Estimated by a model fitted to DFT

Q: What does estimated r2SCAN+rVV10 give for a hexagonal Zr5Al3C (10-10)/cubic Fe3O4 (110) junction?
A: The work of separation is 2.83 J/m².

Task: estimate the estimated r2SCAN+rVV10 result for a trigonal MgBe2N2 (0001)/cubic C (111) junction.
Answer: work of separation 2.76 J/m²

Task: estimate the estimated r2SCAN+rVV10 result for Cmcm SrSn(010) on R-3m RbSmSe2(0001) (remark: this method failed a lab check: work of separation).
Answer: work of separation 0.27 J/m²

Task: estimate the estimated r2SCAN+rVV10 result for a cubic Laves phase NdPt2 (110)/trigonal Cs2PtC2 (10-10) junction (remark: this method failed a lab check: work of separation).
Answer: work of separation 0.83 J/m²

Task: estimate the estimated r2SCAN+rVV10 result for Pm-3m LaCd(110) on P213 ZrOS(110) (remark: this method failed a lab check: work of separation).
Answer: work of separation 1.89 J/m²

Task: estimate the estimated r2SCAN+rVV10 result for a TiSi2 (001) (Cmcm)/monazite-type LaVO4 (010) junction (remark: this method failed a lab check: work of separation).
Answer: work of separation 1.07 J/m²

Task: estimate the estimated r2SCAN+rVV10 result for a rhombohedral RbTmO2 (0001)/orthorhombic BaMgF4 (010) junction.
Answer: work of separation 0.29 J/m²

Task: estimate the estimated r2SCAN+rVV10 result for a cubic ZrRh3 (100)/tetragonal AgAlSe2 (101) junction (remark: this method failed a lab check: work of separation).
Answer: work of separation 2.33 J/m²

Task: estimate the estimated r2SCAN+rVV10 result for a tetragonal FePt (100)/fcc Au (100) junction.
Answer: work of separation 3.57 J/m²

Task: estimate the estimated r2SCAN+rVV10 result for a β′-NbRu (111)/hexagonal LaSeF (10-14) junction (remark: this method failed a lab check: work of separation).
Answer: work of separation 1.9 J/m²

Task: estimate the estimated r2SCAN+rVV10 result for a cubic TiIr3 (110)/orthorhombic ZnGeN2 (010) junction (remark: this method failed a lab check: work of separation).
Answer: work of separation 2.88 J/m²

Q: What does estimated r2SCAN+rVV10 give for CuAu(101) on Al-ended Ta2AlC(0001) (211 MAX structure) (remark: this method has passed no lab check, and failed one on pairs that react)?
A: The work of separation is 3.11 J/m².

Q: What does estimated r2SCAN+rVV10 give for an orthorhombic ScGe2 (021)/monoclinic NbSb2 (001) junction?
A: The work of separation is 2.27 J/m².

Q: What does estimated r2SCAN+rVV10 give for Fd-3m Si(110) on I-42d ZnSnP2(110)?
A: The work of separation is 2.48 J/m².

Task: estimate the estimated r2SCAN+rVV10 result for a tetragonal Nb3B2 (110)/cubic NaCl (110) junction (remark: this method failed a lab check: work of separation).
Answer: work of separation 0.79 J/m²

Task: estimate the estimated r2SCAN+rVV10 result for a monoclinic TiO (001)/hexagonal BaAg5 (11-21) junction.
Answer: work of separation 1.49 J/m²

Q: What does estimated r2SCAN+rVV10 give for a rhombohedral Ni3Se2 (10-11)/cubic HfC (100) junction?
A: The work of separation is 1.42 J/m².

Task: estimate the estimated r2SCAN+rVV10 result for a hcp Er (0001)/orthorhombic KO (110) junction (remark: this method failed a lab check: work of separation).
Answer: work of separation 2.26 J/m²

Task: estimate the estimated r2SCAN+rVV10 result for an A15 Nb3Te (111)/rhombohedral UO2F2 (0001) junction (remark: this method failed a lab check: work of separation).
Answer: work of separation 1.99 J/m²

Task: estimate the estimated r2SCAN+rVV10 result for a hexagonal Ho (10-10)/tetragonal BiOF (001) junction (remark: this method failed a lab check: work of separation).
Answer: work of separation 2.82 J/m²

Q: What does estimated r2SCAN+rVV10 give for F-43m TiPtGe(110) on Fm-3m SnF3(100)?
A: The work of separation is 1.23 J/m².

Task: estimate the estimated r2SCAN+rVV10 result for Fm-3m PtSn2(111) on P63/mmc Nb2AlC(0001).
Answer: work of separation 2.93 J/m²

Q: What does estimated r2SCAN+rVV10 give for a fcc Cu (110)/trigonal SiTe2 (01-11) junction?
A: The work of separation is 1.89 J/m².

Task: estimate the estimated r2SCAN+rVV10 result for a bcc Cs (110)/hexagonal Tm (0001) junction.
Answer: work of separation 0.67 J/m²